Surrogate-model predictions for possibly hypothetical materials:

Calculations on CaMg2N2(10-11) (P-3m1)/SrHBr(001) (P4/nmm) with ML-r2SCAN+rVV10 yield an interfacial dipole shift of 0.14 eV.